crystal & space group & functional & remark & result \\
\hline
amorphous Ge–As–S (28 at.% Ge, 23 at.% As and 49 at.% S) & - & ML-DFT-HSE06 & a learned potential made the glass & estimated band gap excluding tail states 2.3 eV \\
LiCo14Ni6 (10-10) surface & P-3m1, No. 164 & ML-DFT-r2SCAN & - & work function φ 4.3 eV \\